To the reader: each result here is what a machine-learned model estimates the named functional would give, not a calculation or measurement. Some random noise has been added.

Question: For quartz-type GeO2 with an interstitial Au atom sitting right next to interstitial B, what is the neutral-state binding energy in ML-estimated HSE06? Answer: 2.2 eV.
Property: defect-pair binding energy (all species neutral, positive for attraction); system: N at an interstitial site and an extra O atom between lattice sites on neighbouring sites in ZnO; ML-estimated HSE06 value: about 3.3 eV.
Method: ML-estimated HSE06; property: pair binding energy; structure: one La atom in place of a host Ga atom and a single Pd interstitial in adjacent positions in the GaN lattice (remark: all defects neutral); value: about 0.7 eV.
The value we adopt for the ML-estimated HSE06 binding energy (neutral pair relative to its separate neutral parts, positive if bound) of substitutional Co on the Zn site in the first coordination shell of a single Ni interstitial in ZnO (P63mc) is about 1.6 eV.
The predicted complex binding energy (sum of the two neutral formation energies minus that of the neutral pair) for a vacancy left by a missing Cd atom in CdTe (F-43m) after capturing the Zr_i defect, using ML-estimated HSE06, is 3.6 eV.
For the defect-pair binding energy (all species neutral, positive for attraction) of the Cu_i defect and one Fe atom in place of a host Ga atom on neighbouring sites in GaSb (F-43m), ML-estimated HSE06 yields about 1.02 eV.
Applied to a pair of adjacent defects in zinc-blende ZnS comprising a single Au interstitial and the Au_Zn substitutional defect, ML-estimated HSE06 gives the neutral complex binding energy as 2.0 eV.
For the binding energy (energy released when two neutral defects form a neutral pair) for a defect pair in BAs with the S interstitial next to one Ni atom in an interstitial position, the ML-estimated HSE06 value is about 1.6 eV.
For Cu on the Zn sublattice paired with a single S atom replacing O at nearest-neighbour distance in ZnO (P63mc), the ML-estimated HSE06 neutral binding energy (referenced to the two isolated neutral defects, positive if pairing is favoured) is about 0.8 eV.
The value we adopt for the ML-estimated HSE06 binding energy (cost of moving the two defects far apart, all species neutral) of a pair of adjacent defects in ZnS (F-43m) comprising Si substituting for S and one Br atom in place of a host S atom is 2.9 eV.
With the ML-estimated HSE06 functional, the neutral-pair binding energy (positive when the pair is more stable than its separate neutral parts) for a vacancy left by a missing N atom and an interstitial H atom on neighbouring sites in Si2N2O (Cmc21) works out to about 3.9 eV.
Method: ML-estimated HSE06; property: binding energy (drop in energy from two distant neutral defects to one neutral pair); structure: monolayer MoS2 with the Al-on-Mo substitution sitting right next to a single Ni adatom; value: 2.39 eV.
The ML-estimated HSE06 number for the defect-pair binding energy of a defect pair in MgO (Fm-3m) with the Ag-on-Mg substitution next to H on the O sublattice (remark: all defects neutral) is 2.4 eV.
For a complex of an extra Ru atom between lattice sites and N at a site normally held by S at nearest-neighbour separation in ZnS, the ML-estimated HSE06 neutral-state binding energy is 3.6 eV.
Our ML-estimated HSE06 estimate of the complex binding energy (sum of the two neutral formation energies minus that of the neutral pair) for interstitial H and an extra Na atom between lattice sites in adjacent positions in the quartz-type GeO2 lattice is 1.1 eV.
ML-estimated HSE06 | the centre in anatase TiO2 resulting from the capture of interstitial Au by a vacancy on the O sublattice | defect binding energy (pair and separate parts all uncharged, positive means bound) | about 3.71 eV
